Estimated by a model fitted to DFT

compound & symmetry & system & theory & remark & result \\
\hline
h-boron nitride & P6_3/mmc & titanium-for-boron substitution complexed with a carbon-for-boron substitution (Ti_{B}–C_{B}) & ML-DFT-HSE06 & shallow levels aren't counted & (0/-1) CTL above the VBM 4.66 eV \\
3C-carborundum & - & zinc-for-silicon substitution complexed with silicon on the carbon site (Zn_{Si}–Si_{C}) & ML-DFT-HSE06 & shallow levels aren't counted & (+1/0) CTL above the VBM 0.68 eV \\
HfZrO4 (hafnium zirconate) & Pc & yttrium-for-zirconium substitution complexed with an indium-for-zirconium substitution (Y_{Zr}–In_{Zr}), an ordered alloy & ML-predicted DFT-HSE06 & shallow levels aren't counted & (0/-2) CTL above the VBM 1.1 eV \\
α-aluminum(III) oxide & R-3c & scandium-for-aluminum substitution complexed with a carbon-for-aluminum substitution (Sc_{Al}–C_{Al}) & ML-predicted DFT-HSE06 & shallow levels aren't counted & (+1/0) CTL above the VBM 4.71 eV \\
alpha-quartz SiO2 & P3221 & Sr on Si's site next to interstitial Na & ML-estimated DFT-HSE06 & shallow levels aren't counted & (+1/0) CTL above the VBM 1.64 eV \\
cubic indium monophosphide & F-43m & potassium-for-indium substitution complexed with an arsenic-for-indium substitution (K_{In}–As_{In}) & estimated DFT-HSE06 & shallow levels aren't counted & (0/-1) CTL above the VBM 1.16 eV \\
HfO2 (hafnium(IV) oxide) & Pca2_1 & vanadium at an interstitial site complexed with a carbon-for-hafnium substitution & ML-predicted DFT-HSE06 & shallow levels aren't counted & (+4/+3) CTL above the VBM 0.35 eV \\
sphalerite zinc monoselenide & - & carbon at an interstitial site complexed with a zirconium-for-zinc substitution (C_{i}–Zr_{Zn}) & estimated DFT-HSE06 & shallow levels aren't counted & (+2/+1) CTL above the VBM 0.93 eV \\
wurtzite zinc monoxide & - & manganese at an interstitial site complexed with potassium at an interstitial site (Mn_{i}–K_{i}) & ML-predicted DFT-HSE06 & shallow levels aren't counted & (+2/+1) CTL above the VBM 1.67 eV \\
cubic yttrium sesquioxide & Ia-3 & manganese at an interstitial site complexed with carbon at an interstitial site (Mn_{i}–C_{i}) & ML-estimated DFT-HSE06 & shallow levels aren't counted & (+2/+1) CTL above the VBM 2.38 eV \\
B1 magnesium monoxide & - & yttrium-for-magnesium substitution complexed with a phosphorus-for-oxygen substitution (Y_{Mg}–P_{O}) & estimated DFT-HSE06 & shallow levels aren't counted & (+1/0) CTL above the VBM 2.33 eV \\
hexagonal lanthanum sesquioxide & P-3m1 & sulfur-for-oxygen substitution complexed with a germanium-for-lanthanum substitution (S_{O}–Ge_{La}) & estimated DFT-HSE06 & shallow levels aren't counted & (-1/-3) CTL above the VBM 4.46 eV \\
c-elemental silicon & - & lithium at an interstitial site complexed with substitutional antimony (Li_{i}–Sb_{Si}) & estimated DFT-HSE06 & shallow levels aren't counted & (+2/0) CTL above the VBM 0.99 eV \\
monoclinic gallium sesquioxide & - & iron at an interstitial site complexed with a carbon-for-oxygen substitution (Fe_{i}–C_{O}) & estimated DFT-HSE06 & shallow levels aren't counted & (+1/0) CTL above the VBM 2.91 eV \\
HfSiO4 & I41/amd & Sc on Hf's site next to interstitial Be & estimated DFT-HSE06 & shallow levels aren't counted & (-1/-3) CTL above the VBM 7.16 eV \\
β-trisilicon tetranitride & - & sulfur-for-nitrogen substitution complexed with a carbon-for-nitrogen substitution (S_{N}–C_{N}) & ML-DFT-HSE06 & shallow levels aren't counted & (0/-2) CTL above the VBM 5.04 eV \\